Surrogate-model predictions

WC(10$\bar{1}$1) (P$\bar{6}$m2) on a NaCl(110) (Fm$\bar{3}$m) substrate | ML-estimated r²SCAN+rVV10 (remark: this method failed a lab check: work of separation) | interfacial work of separation: 0.73 J/m2
CuS(0001) (P6$_{3}$/mmc) on a Pt(111) (Fm$\bar{3}$m) substrate | ML-estimated r²SCAN+rVV10 | interfacial work of separation: 2.31 J/m2
Pb(111) (Fm$\bar{3}$m) on a Hf$_{2}$Ge(112) (I4/mcm) substrate | ML-estimated r²SCAN+rVV10 | interfacial work of separation: 2.1 J/m2
Zn(0001) (P6$_{3}$/mmc) on a Co(10$\bar{1}$1) (P6$_{3}$/mmc) substrate | ML-estimated r²SCAN+rVV10 | interfacial work of separation: 3.45 J/m2
TiSe(10$\bar{1}$0) (P6$_{3}$/mmc) on a CdAs$_{2}$O$_{6}$(10$\bar{1}$0) (P$\bar{3}$1m) substrate | ML-estimated r²SCAN+rVV10 (remark: this method failed a lab check: work of separation) | interfacial work of separation: 2.9 J/m2
HfSi(001) (Pnma) on a Cr$_{2}$AlC(0001) (P6$_{3}$/mmc) substrate | ML-estimated r²SCAN+rVV10 | interfacial work of separation: 3.93 J/m2
Zn(10$\bar{1}$0) (P6$_{3}$/mmc) on a RbNdS$_{2}$(0001) (R$\bar{3}$m) substrate | ML-estimated r²SCAN+rVV10 (remark: this method failed a lab check: work of separation) | interfacial work of separation: 0.3 J/m2
Ni(111) (Fm$\bar{3}$m) on a TaS$_{2}$(0001) (P6$_{3}$/mmc) substrate | ML-estimated r²SCAN+rVV10 | interfacial work of separation: 2.05 J/m2
CaTe(100) (Fm$\bar{3}$m) on a SnS$_{2}$(0001) (P$\bar{3}$m1) substrate | ML-estimated r²SCAN+rVV10 | interfacial work of separation: 0.32 J/m2
RuO$_{2}$(100) (P4$_{2}$/mnm) on a GeO$_{2}$(101) (P4$_{2}$/mnm) substrate | ML-estimated r²SCAN+rVV10 (remark: this method failed a lab check: work of separation) | interfacial work of separation: 2.33 J/m2
MnIr(101) (P4/mmm) on a Cu$_{3}$Au(111) (Pm$\bar{3}$m) substrate | ML-estimated r²SCAN+rVV10 | interfacial work of separation: 3.63 J/m2
YPt$_{2}$(100) (Fd$\bar{3}$m) on an YGe$_{3}$(010) (Cmcm) substrate | ML-estimated r²SCAN+rVV10 | interfacial work of separation: 3.09 J/m2
YB$_{2}$(10$\bar{1}$1) (P6/mmm) on a Ti$_{2}$Se(110) (Pnnm) substrate | ML-estimated r²SCAN+rVV10 | interfacial work of separation: 2.88 J/m2
In(101) (I4/mmm) on a Zr$_{3}$AlN(010) (Cmcm) substrate | ML-estimated r²SCAN+rVV10 | interfacial work of separation: 3.07 J/m2
Im-3m Nb(110) on Pm-3m RbCaF3(110) | ML-estimated r²SCAN+rVV10 (remark: this method failed a lab check: work of separation) | interfacial work of separation: 0.91 J/m2
I4/mmm WSi2(001) on P-3m1 BaMg2As2(0001) | ML-estimated r²SCAN+rVV10 (remark: this method failed a lab check: work of separation) | interfacial work of separation: 1.27 J/m2
Bi(0001) (R$\bar{3}$m) on a CuS(0001) (P6$_{3}$/mmc) substrate | ML-estimated r²SCAN+rVV10 | interfacial work of separation: 0.67 J/m2
HfB$_{2}$(10$\bar{1}$1) (P6/mmm) on an YSi$_{2}$(10$\bar{1}$1) (P6/mmm) substrate | ML-estimated r²SCAN+rVV10 | interfacial work of separation: 2.27 J/m2
VN(100) (Fm$\bar{3}$m) on a Co$_{2}$FeAl(110) (Fm$\bar{3}$m) substrate | ML-estimated r²SCAN+rVV10 | interfacial work of separation: 2.54 J/m2
Fm-3m Ag(100) on I4mm BaSrTi2O6(110) [perovskite (100)] | ML-estimated r²SCAN+rVV10 (remark: this method failed a lab check: work of separation) | interfacial work of separation: 1.16 J/m2
P-31m Ta2N(10-10) on P-6m2 LiPd(10-11) | ML-estimated r²SCAN+rVV10 | interfacial work of separation: 2.93 J/m2
Sb(0001)/MgF$_{2}$(110) stack | ML-estimated r²SCAN+rVV10 (remark: this method failed a lab check: a work of adhesion's change between two substrates) | interfacial work of separation: 0.25 J/m2
V$_{2}$C(110) (Pbcn) on a Ti$_{2}$AlN(0001) (P6$_{3}$/mmc) substrate | ML-estimated r²SCAN+rVV10 | interfacial work of separation: 4.49 J/m2
Au(111) (Fm$\bar{3}$m) on a Co(10$\bar{1}$0) (P6$_{3}$/mmc) substrate | ML-estimated r²SCAN+rVV10 | interfacial work of separation: 3.08 J/m2
Ti$_{2}$AlN(0001) (P6$_{3}$/mmc) on a Li$_{2}$O(111) (Fm$\bar{3}$m) substrate | ML-estimated r²SCAN+rVV10 (remark: this method failed a lab check: work of separation) | interfacial work of separation: 0.76 J/m2
Cu$_{3}$Sn(100) (Pmmn) on a Cs$_{2}$O(0001) (R$\bar{3}$m) substrate | ML-estimated r²SCAN+rVV10 (remark: this method failed a lab check: work of separation) | interfacial work of separation: 0.5 J/m2
P-6m2 WC(11-20) on Pm-3n W(110) | ML-estimated r²SCAN+rVV10 | interfacial work of separation: 5.66 J/m2
NiSi$_{2}$(111) (Fm$\bar{3}$m) on a TbNiSb(100) (F$\bar{4}$3m) substrate | ML-estimated r²SCAN+rVV10 (remark: this method failed a lab check: work of separation) | interfacial work of separation: 2.02 J/m2
RbDyO$_{2}$(0001) (R$\bar{3}$m) on a SiC(111)B (F$\bar{4}$3m) substrate | ML-estimated r²SCAN+rVV10 | interfacial work of separation: 0.68 J/m2
Mo$_{2}$N(100) (I4$_{1}$/amd) on a LaCuOSe(100) (P4/nmm) substrate | ML-estimated r²SCAN+rVV10 (remark: this method failed a lab check: work of separation) | interfacial work of separation: 1.46 J/m2
NbP(101) (I4$_{1}$md) on a BaPd(111) (Cmcm) substrate | ML-estimated r²SCAN+rVV10 | interfacial work of separation: 2.51 J/m2
Pa-3 PdAs2(100) on Pnma SrRuO3(010) | ML-estimated r²SCAN+rVV10 | interfacial work of separation: 1.28 J/m2